To the reader: each result here is what a machine-learned model estimates the named functional would give, not a calculation or measurement. Some random noise has been added.

As for the Zr5Si3/Si(111) interface with Nb at an interstitial site (remark: an idealized interface), the segregation energy (negative when the best interface site is more stable than a site inside the semiconductor) with surrogate r2SCAN comes out at -2.5 eV.
The table lists the surrogate r2SCAN interfacial dopant segregation energy for the In_Si substitutional defect where HfH2 meets Si(111) (remark: an idealized interface) as -1.2 eV.
Modelling Be occupying one Si site at the plane of contact between Ni2In3 (relaxed from COD 1538148) and Si(001) (remark: an idealized interface) with surrogate r2SCAN, one finds that the segregation energy (negative when the best interface site is more stable than a site inside the semiconductor) is -1.57 eV.
The interfacial segregation energy (energy at the preferred interface site, taking the semiconductor interior as zero) that surrogate r2SCAN assigns to a single H interstitial where NbSi2 meets Ge(110) (remark: an idealized interface) is -1.3 eV.
The short answer is that the surrogate r2SCAN minimum segregation energy (interface minus semiconductor interior, at the most favourable site) for the NbCrN/Si(001) heterointerface hosting an interstitial C atom (remark: an idealized interface) is -2.8 eV.
According to surrogate r2SCAN, the segregation energy per atom (most stable interface position minus a position inside the semiconductor) for the vanadium interstitial at the interface of RhGe (MnP type) on Si(001) (remark: an idealized interface) equals about -1.75 eV.
According to surrogate r2SCAN, the interface segregation energy (lowest-energy interface site minus semiconductor bulk site) for the Mo_i defect at the GdSi2 (ThSi2 type)/Si(110) interface (remark: an idealized interface) equals about -2.9 eV.
